Surrogate-model predictions

Compound  Functional  Remark  Result
ZrSi2(021)/Lu(10-10) stack  estimated r2SCAN+rVV10  -  work of interfacial separation 3.47 J/m^2
V3Sb(110)/NbAu2(11-20) stack  estimated r2SCAN+rVV10  -  work of interfacial separation 4.42 J/m^2
InTe(100)/GeS(100) stack  estimated r2SCAN+rVV10  this method failed a lab check: work of separation  work of interfacial separation 0.42 J/m^2
rhombohedral InSe(0001)/BaMg2Sb2(0001) stack  estimated r2SCAN+rVV10  -  work of interfacial separation 0.3 J/m^2
Pnnm FeSe2(010) on Cmcm Gd3NbO7(010)  estimated r2SCAN+rVV10  -  work of interfacial separation 0.84 J/m^2
I-42d CuAlTe2(001) on Pnma MoO3(100)  estimated r2SCAN+rVV10  -  work of interfacial separation 0.16 J/m^2
Os(0001) on Ti-ended Ti3SiC2(0001) (312 MAX structure)  estimated r2SCAN+rVV10  this method has passed no lab check, and failed one on pairs that react  work of separation (WoS) 5.7 J/m^2
P4/mmm CoPt(001) on I41md TaP(103)  estimated r2SCAN+rVV10  -  work of interfacial separation 4.12 J/m^2
ThN(100)/PtSi(100) stack  estimated r2SCAN+rVV10  -  work of interfacial separation 3.03 J/m^2
SiSe2(110)/BaB2Se6(001) stack  estimated r2SCAN+rVV10  -  work of interfacial separation 0.17 J/m^2
Cmcm ScSi(111) on Fm-3m Pt(110)  estimated r2SCAN+rVV10  -  work of interfacial separation 4.76 J/m^2
hexagonal NbN(10-10)/YPt2(111) stack  estimated r2SCAN+rVV10  -  work of interfacial separation 2.49 J/m^2
P4/mmm MnGa(001) on P4/mmm FeNi(101)  estimated r2SCAN+rVV10  -  work of interfacial separation 4.08 J/m^2
ScB2(0001)/BeO(11-20) stack  estimated r2SCAN+rVV10  this method failed a lab check: work of separation  work of interfacial separation 1.19 J/m^2
PbF4(001)/CaO(100) stack  estimated r2SCAN+rVV10  -  work of interfacial separation 0.92 J/m^2
Y2BiO2(101)/AuSn(0001) stack  estimated r2SCAN+rVV10  -  work of interfacial separation 1.49 J/m^2
Nb3Au(110)/cubic HfO2(110) stack  estimated r2SCAN+rVV10  this method failed a lab check: work of separation  work of interfacial separation 2.82 J/m^2
TaGe2(0001)/YH2(111) stack  estimated r2SCAN+rVV10  -  work of interfacial separation 2.38 J/m^2
Im-3m Nb(110) on Cmcm InPO4(011)  estimated r2SCAN+rVV10  this method failed a lab check: work of separation  work of interfacial separation 2.61 J/m^2
NbTe2(20-1)/ScPt3(111) stack  estimated r2SCAN+rVV10  -  work of interfacial separation 1.59 J/m^2
P63/mcm Zr5Ge3(10-10) on Fm-3m NaCl(110)  estimated r2SCAN+rVV10  this method failed a lab check: work of separation  work of interfacial separation 0.9 J/m^2
Imma SiB3(100) on I-42d CdSnAs2(100)  estimated r2SCAN+rVV10  -  work of interfacial separation 2.03 J/m^2
Bi2O2Se(103)/ZnGa2O4(110) stack  estimated r2SCAN+rVV10  -  work of interfacial separation 1.18 J/m^2
Mo(111)/HfTe2(0001) stack  estimated r2SCAN+rVV10  -  work of interfacial separation 1.52 J/m^2
Fm-3m Co2MnSi(111) on P63/mmc Cd(0001)  estimated r2SCAN+rVV10  -  work of interfacial separation 2.38 J/m^2
Ru5Si3(010)/NbSe2(0001) stack  estimated r2SCAN+rVV10  -  work of interfacial separation 1.52 J/m^2
Ra(110)/PbTe(110) stack  estimated r2SCAN+rVV10  this method failed a lab check: work of separation  work of interfacial separation 0.81 J/m^2
tetragonal YSi2(101)/Bi(0001) stack  estimated r2SCAN+rVV10  -  work of interfacial separation 0.75 J/m^2
Mg(10-10)/LaRu2(111) stack  estimated r2SCAN+rVV10  -  work of interfacial separation 2.07 J/m^2
AgInSe2(103)/LiO(0001) stack  estimated r2SCAN+rVV10  -  work of interfacial separation 0.5 J/m^2
MoSe2(0001)/AlAs(110) stack  estimated r2SCAN+rVV10  -  work of interfacial separation 0.26 J/m^2
R-3 CaSnO3(10-14) on Pnma LaFeO3(100)  estimated r2SCAN+rVV10  -  work of interfacial separation 1.73 J/m^2